Calculated results with some random noise added

formula  symmetry  case  theory  remark  association energy (Al_Hf[−] + Ca_Hf[0] -> (Al_Hf-Ca_Hf)[−], positive if bound) [eV]
monoclinic HfO2  P21/c  Al on Hf's site next to Ca on Hf's site  approximate HSE06 hybrid DFT  the host may rearrange around Al_Hf–Ca_Hf(-1); the host may rearrange around Ca_Hf(0)  1.42